* amorphous Ca0.7Al0.3Se1.15 on Si: ML-r2SCAN with hybrid band edges (remark: a learned potential made the glass; this method failed a lab check) electron injection barrier 1.38 eV
* Si2TeS3O4 (P41212, no. 92), O vacancy hopping, ion charge: -2, path: the easiest: ML-r2SCAN on a learned potential's paths migration energy 0.88 eV